Estimates for ideal, clean interfaces

1. I4/mmm MoSi2(110) on R32 Ni3S2(01-12): surrogate r2SCAN+rVV10 separation work 3.23 J/m2
2. body-centered cubic Nb (100)/marcasite-type NiSb2 (101): surrogate r2SCAN+rVV10 separation work 2.89 J/m2
3. P63mc GaN(10-10) on Cmcm CsCuO(100): surrogate r2SCAN+rVV10 separation work 0.97 J/m2
4. Fm-3m YH2(111) on R-3 NaBiO3(0001): surrogate r2SCAN+rVV10 (remark: this method failed a lab check: work of separation) separation work 5.82 J/m2
5. cubic CoSi (111)/cubic Laves phase YRh2 (111): surrogate r2SCAN+rVV10 separation work 3.91 J/m2
6. P63/mmc Hf3Al3C5(0001) on R-3 CrGeTe3(0001): surrogate r2SCAN+rVV10 (remark: this method failed a lab check: work of separation) separation work 1.53 J/m2
7. cubic NiAl (111)/wurtzite CuI (10-10): surrogate r2SCAN+rVV10 (remark: this method failed a lab check: work of separation) separation work 1.7 J/m2
8. orthorhombic Rb2Se3 (110)/enargite-type Cu3PSe4 (010): surrogate r2SCAN+rVV10 separation work 0.44 J/m2
9. P42/mnm RuO2(101) on Pnma Cr3C(001): surrogate r2SCAN+rVV10 separation work 5.2 J/m2
10. Na (110) on a Mo2N (100) substrate: surrogate r2SCAN+rVV10 (remark: this method has passed no lab check, and failed one on pairs that react) ideal work of separation (W_sep) 1.15 J/m2
11. Pt3Sn (111) on a Sn-terminated Ti2SnC (0001) substrate: surrogate r2SCAN+rVV10 (remark: this method has passed no lab check, and failed one on pairs that react) ideal work of separation (W_sep) 2.55 J/m2
12. face-centered cubic Ag (100)/orthorhombic In4Se3 (010): surrogate r2SCAN+rVV10 (remark: this method failed a lab check: work of separation) separation work 0.6 J/m2
13. hexagonal La10Si8O3 (10-10)/Cu3Au-type HfIr3 (111): surrogate r2SCAN+rVV10 separation work 3.46 J/m2
14. P4/nmm SmSF(001) on C2/m AlNbO4(20-1): surrogate r2SCAN+rVV10 separation work 0.51 J/m2
15. I4/mmm La2BiO2(101) on I41/amd ThSiO4(100): surrogate r2SCAN+rVV10 (remark: this method failed a lab check: work of separation) separation work 1.09 J/m2
16. bcc Cs (100)/tetragonal MnPd (001): surrogate r2SCAN+rVV10 separation work 1.14 J/m2
17. Pm-3m BaMoO3(111) on P6/mmm YSi2(10-10): surrogate r2SCAN+rVV10 separation work 2.55 J/m2
18. tetragonal Sr4P2O (001)/cubic Rb2PtCl6 (100): surrogate r2SCAN+rVV10 separation work 0.5 J/m2
19. Fm-3m K2O(111) on P312 SrGeTeO6(11-22): surrogate r2SCAN+rVV10 separation work 0.78 J/m2
20. yellow TlI (001)/rhombohedral RbNdSe2 (10-14): surrogate r2SCAN+rVV10 separation work 0.43 J/m2
21. L12 VRh3 (111)/WC-type ZrTe (10-10): surrogate r2SCAN+rVV10 separation work 1.88 J/m2
22. hexagonal PtSb (10-10)/tetragonal BiOI (001): surrogate r2SCAN+rVV10 (remark: this method failed a lab check: work of separation) separation work 0.26 J/m2
23. cubic LaCd (110)/t-ZrO2 (100): surrogate r2SCAN+rVV10 (remark: this method failed a lab check: work of separation) separation work 1.38 J/m2
24. L12 ScRh3 (110)/cubic AlSb (110): surrogate r2SCAN+rVV10 (remark: this method failed a lab check: work of separation) separation work 2.9 J/m2
25. Fm-3m Al(100) on Pnnm In4Se3(100): surrogate r2SCAN+rVV10 (remark: this method failed a lab check: work of separation) separation work 0.93 J/m2
26. α-Ta (110)/tetragonal KInTe2 (110): surrogate r2SCAN+rVV10 (remark: this method failed a lab check: work of separation) separation work 1.98 J/m2
27. tetragonal Ta4N5 (001)/ε-Cu15Si4 (100): surrogate r2SCAN+rVV10 separation work 2.06 J/m2
28. rhombohedral Y2C (0001)/rhombohedral NaBiO3 (0001): surrogate r2SCAN+rVV10 (remark: this method failed a lab check: work of separation) separation work 6.61 J/m2
29. cubic GaP (110)/trigonal CaZn2P2 (0001): surrogate r2SCAN+rVV10 separation work 0.57 J/m2
30. cubic RbF (100)/orthorhombic La2TiO5 (100): surrogate r2SCAN+rVV10 separation work 0.82 J/m2
31. Cu3Au-type HfIr3 (100)/α-Co2Si (001): surrogate r2SCAN+rVV10 separation work 4.89 J/m2
32. Ccce AuSn4(010) on P-3m1 NiTe2(0001): surrogate r2SCAN+rVV10 separation work 0.53 J/m2